Mo1 Nb2 O6 (space group P4_2/mnm, no. 136) / ML-DFT-r2SCAN / V/N: 11.7 A^3/atom